Approximate values from a learned model for real and hypothetical materials

ML-r²SCAN+rVV10 run on stack of two Hf2AsTe2 monolayers (remark: this method failed a lab check) finished: work of adhesion = 0.352 J/m^2
ML-r²SCAN+rVV10 run on stack of two TaPdS4 monolayers (remark: this method failed a lab check) finished: work of adhesion = 0.350 J/m^2
ML-r²SCAN+rVV10 run on stack of two MnCl2 monolayers (remark: this method failed a lab check) finished: work of adhesion = 0.188 J/m^2
ML-r²SCAN+rVV10 run on stack of two RuSSe monolayers (remark: this method failed a lab check) finished: work of adhesion = 0.436 J/m^2
ML-r²SCAN+rVV10 run on stack of two Sb2TeS2 monolayers (remark: this method failed a lab check) finished: work of adhesion = 0.298 J/m^2
ML-r²SCAN+rVV10 run on stack of two Y2TeSe2 monolayers (remark: this method failed a lab check) finished: work of adhesion = 0.269 J/m^2
ML-r²SCAN+rVV10 run on stack of two YI3 monolayers (remark: this method failed a lab check) finished: work of adhesion = 0.171 J/m^2
ML-r²SCAN+rVV10 run on stack of two InSCl monolayers (remark: this method failed a lab check) finished: work of adhesion = 0.210 J/m^2
ML-r²SCAN+rVV10 run on stack of two BiTe2 monolayers (remark: this method failed a lab check) finished: work of adhesion = 0.355 J/m^2
ML-r²SCAN+rVV10 run on bilayer BaI2 (remark: this method failed a lab check) finished: work of adhesion = 0.228 J/m^2
ML-r²SCAN+rVV10 run on stack of two CrOBr monolayers (remark: this method failed a lab check) finished: work of adhesion = 0.251 J/m^2
ML-r²SCAN+rVV10 run on stack of two NbFeSe4 monolayers (remark: this method failed a lab check) finished: work of adhesion = 0.356 J/m^2
ML-r²SCAN+rVV10 run on stack of two CoPtSe4 monolayers (remark: this method failed a lab check) finished: work of adhesion = 0.615 J/m^2
ML-r²SCAN+rVV10 run on stack of two CdBr(OH) monolayers (remark: this method failed a lab check) finished: work of adhesion = 0.279 J/m^2
ML-r²SCAN+rVV10 run on stack of two Hg3AsS4Cl monolayers (remark: this method failed a lab check) finished: work of adhesion = 0.411 J/m^2
ML-r²SCAN+rVV10 run on bilayer BaHI (remark: this method failed a lab check) finished: work of adhesion = 0.271 J/m^2
ML-r²SCAN+rVV10 run on stack of two CrCu2Se4 monolayers (remark: this method failed a lab check) finished: work of adhesion = 0.354 J/m^2
ML-r²SCAN+rVV10 run on stack of two MnCoS4 monolayers (remark: this method failed a lab check) finished: work of adhesion = 0.461 J/m^2
ML-r²SCAN+rVV10 run on stack of two GeTe monolayers (remark: this method failed a lab check) finished: work of adhesion = 0.343 J/m^2
ML-r²SCAN+rVV10 run on bilayer MnCoTe4 (remark: this method failed a lab check) finished: work of adhesion = 0.512 J/m^2
ML-r²SCAN+rVV10 run on stack of two FePS3 monolayers (remark: this method failed a lab check) finished: work of adhesion = 0.269 J/m^2
ML-r²SCAN+rVV10 run on stack of two CuBr monolayers (remark: this method failed a lab check) finished: work of adhesion = 0.279 J/m^2
ML-r²SCAN+rVV10 run on stack of two SiAs monolayers (remark: this method failed a lab check) finished: work of adhesion = 0.257 J/m^2
ML-r²SCAN+rVV10 run on stack of two SiCaTe monolayers (remark: this method failed a lab check) finished: work of adhesion = 0.296 J/m^2